Estimated by a model fitted to DFT

Cmcm YGe(111) on Pm-3m Ni3Ge(100) / estimated r²SCAN+rVV10 / separation work: 3.74 J/m2
tetragonal AgTcO₄(001)/orthorhombic K₂Se₃(010) junction / estimated r²SCAN+rVV10 / separation work: 0.6 J/m2
Al(111) on HfSiO4(100) (zircon structure) / estimated r²SCAN+rVV10 (remark: this method failed a lab check: a work of adhesion's change between two substrates) / ideal work of separation (W_sep): 0.77 J/m2
Fm-3m SrS(100) on Fm-3m GeTe(100) / estimated r²SCAN+rVV10 / separation work: 0.62 J/m2
cubic Ca(110)/trigonal Ta₂C(011̄1) junction / estimated r²SCAN+rVV10 / separation work: 1.88 J/m2
pyrochlore Lu₂Sn₂O₇(110)/cubic ZnSe(110) junction / estimated r²SCAN+rVV10 / separation work: 0.61 J/m2
cubic TiNiSn(110)/tetragonal CsAuCl₃(112) junction / estimated r²SCAN+rVV10 / separation work: 1.89 J/m2
cubic perovskite RbCaF₃(100)/hexagonal BeO(112̄0) junction / estimated r²SCAN+rVV10 / separation work: 1.15 J/m2